{"compound": "Pd(001)–MgF2(101) interface", "method": "ML-r2SCAN+rVV10 with HSE06 band edges", "Schottky barrier to the conduction band [eV]": 3.79}
{"compound": "Rh(111)–MgF2(101) interface", "method": "ML-r2SCAN+rVV10 with HSE06 band edges", "Schottky barrier to the conduction band [eV]": 3.70}
{"compound": "Ru(0001) on Ta2O5(110) (B-type pentoxide structure)", "method": "ML-r2SCAN+rVV10 with HSE06 band edges", "Schottky barrier to the conduction band [eV]": 1.81}
{"compound": "Cu(111)–LaScO3(010) interface", "method": "ML-r2SCAN+rVV10 with HSE06 band edges", "Schottky barrier to the conduction band [eV]": 3.28}